Estimates for ideal, clean interfaces

ML-predicted r²SCAN+rVV10 run on hexagonal tantalum disilicide (0001) grown on rhombohedral antimony(0001) finished: ideal work of separation = 1.3 J/m²
ML-predicted r²SCAN+rVV10 run on cubic barium zirconate (100) grown on tetragonal InGaP₂(100) [zincblende (110)] finished: ideal work of separation = 0.8 J/m²
ML-predicted r²SCAN+rVV10 run on tetragonal Zr₃Ge(100) grown on tantalum nitride (101̄1) (P6̄2m) finished: ideal work of separation = 4.1 J/m²
ML-predicted r²SCAN+rVV10 run on cubic HoTl(111) grown on cubic ZrMo₂(111) finished: ideal work of separation = 3.8 J/m²
ML-predicted r²SCAN+rVV10 run on R-3m RbDyO2(10-11) on P-4m2 AlGaAs2(112) [zincblende (110)] finished: ideal work of separation = 1 J/m²
ML-predicted r²SCAN+rVV10 run on tetragonal Zr₃Te(110) grown on cubic scandium monoselenide (100) finished: ideal work of separation = 2 J/m²
ML-predicted r²SCAN+rVV10 run on Fm-3m ThN(100) on C2/m Sr2Ru3O10(10-1) finished: ideal work of separation = 5.3 J/m²
ML-predicted r²SCAN+rVV10 run on Pm-3m ScPd3(110) on Immm Nb3B4(001) finished: ideal work of separation = 4 J/m²
ML-predicted r²SCAN+rVV10 run on yttrium orthovanadate (110) covered by lithium(110) (remark: this method failed a lab check: a work of adhesion's change between two substrates) finished: ideal work of separation = 1.3 J/m²